Surrogate-model predictions

compound; symmetry; case; method; remark; result
zinc telluride; -; Zn-vacancy-assisted migration of Zn-site W, +2 charge state; estimated r2SCAN meta-GGA; -; migration barrier 1.84 eV
titanium dioxide; I4₁/amd, no. 141; Mo diffusing interstitially, anatase, +3 charge state; ML-HSE06 hybrid DFT; -; migration barrier 1.67 eV
BN; F-43m; Ca on B's site next to interstitial O; surrogate HSE06 hybrid DFT; shallow levels aren't counted; (−/3−) transition level above the valence band 4.77 eV
germanium; -; Al-In pair (Al_Ge–In_Ge); ML-estimated HSE06 hybrid DFT; -; E_bind (energy released on pairing) for Fermi level in the middle of the gap -0.64 eV
hexagonal lanthana; -; Nb-Zn pair (Nb_La–Zn_La); surrogate HSE06 hybrid DFT; -; E_bind (energy released on pairing) for (Nb_La–Zn_La)••• formed from Nb_La•• + Zn_La• 0.46 eV
2H-WS2; P63/mmc; Cu on W's site next to interstitial Na; ML-HSE06 hybrid DFT; -; E_bind (energy released on pairing) for (Cu_W–Naᵢ)′ formed from Cu_W′′ + Naᵢ• 1.14 eV
cuprite copper(I) oxide; -; Mg-Sn pair (Mg_Cu–Sn_Cu); ML-estimated HSE06 hybrid DFT; shallow levels aren't counted; (+/0) donor level above the valence band 1.17 eV
beta-silicon nitride; -; Al-Y pair (Al_Si–Y_Si); estimated HSE06 hybrid DFT; shallow levels aren't counted; (−/2−) double acceptor level above the valence band 1.78 eV
bixbyite indium(III) oxide; Ia3̄, no. 206; C-Li pair (C_In–Liᵢ); surrogate HSE06 hybrid DFT; -; E_bind (energy released on pairing) for neutral pair from neutral constituents 0.54 eV
SiC; F-43m; Ti migration by the interstitial mechanism, 3C, charge 0; ML-estimated r2SCAN meta-GGA; -; migration barrier 2.18 eV
alpha-quartz SiO2; P3221; Lu on Si's site next to interstitial O; ML-estimated HSE06 hybrid DFT; shallow levels aren't counted; (0/−) acceptor level below the conduction band 4.96 eV
monoclinic zirconium dioxide; -; Sr-Ta pair (Sr_Zr–Ta_Zr); estimated HSE06 hybrid DFT; shallow levels aren't counted; (−/2−) double acceptor level above the valence band 4.95 eV
WSe2; P63/mmc; Cu migration by the interstitial mechanism, bulk 2H, charge +1; ML-HSE06 hybrid DFT; -; migration barrier 0.45 eV
rutile germania; P4₂/mnm, no. 136; Y-C pair (Y_Ge–Cᵢ); ML-estimated HSE06 hybrid DFT; shallow levels aren't counted; (0/−) acceptor level above the valence band 3.32 eV
zinc-blende InP; F-43m; interstitial Be next to interstitial P; estimated HSE06 hybrid DFT; -; E_bind (energy released on pairing) for (Beᵢ–Pᵢ)••• formed from Beᵢ•• + Pᵢ• -0.29 eV
hafnon (hafnium silicate); -; Al-Cl pair (Al_Si–Clᵢ); estimated HSE06 hybrid DFT; -; E_bind (energy released on pairing) for (Al_Si–Clᵢ)• formed from Al_Si× + Clᵢ• 1.31 eV